Estimated by a model fitted to DFT

Crystal  Case  Functional  Remark  0/-1 charge-state transition energy above the VBM [eV]
polar orthorhombic HfO2  one K atom in place of a host Hf atom as a nearest neighbour of a single O interstitial  estimated HSE06  shallow levels aren't counted  1.22